Estimated by a model fitted to DFT

La(001)/Al-terminated LiAlO2(101) was studied in ML-r2SCAN+rVV10 (remark: this method failed a lab check: a work of adhesion's change between two substrates), where its work of separation equals 2 J/m².

Within ML-r2SCAN+rVV10, hexagonal Ho(10-10)/hexagonal NbN(10-10) is found to have a work of separation of 3.5 J/m².

Pt3Sn(111)/Ta2C(01−11) was studied in ML-r2SCAN+rVV10 (remark: this method has passed no lab check, and failed one on pairs that react), where its work of separation equals 3.7 J/m².

tetragonal CuAlTe2(001)/orthorhombic PbZrO3(001) was studied in ML-r2SCAN+rVV10, where its work of separation equals 0.5 J/m².

tetragonal ZrO2(100)/monoclinic BiVO4(010) was studied in ML-r2SCAN+rVV10, where its work of separation equals 1.4 J/m².

cubic MgAu(100)/rhombohedral RbLaO2(10-14) was studied in ML-r2SCAN+rVV10 (remark: this method failed a lab check: work of separation), where its work of separation equals 0.7 J/m².

Within ML-r2SCAN+rVV10, cubic PaIr3(100)/orthorhombic RuB2(001) is found to have a work of separation of 4.8 J/m².

P2/c MgWO4(010) on Pa-3 FeS2(100) was studied in ML-r2SCAN+rVV10, where its work of separation equals 0.3 J/m².